# Predictions of a model fitted to DFT for known or invented materials (not first-principles results)

ML-HSE06 + spin-orbit coupling run on In0.75Ga0.25P/GaAs0.6875P0.3125 on GaAs(001) (remark: this method failed a lab check) finished: electron barrier from In0.75Ga0.25P into GaAs0.6875P0.3125 = 0.22 eV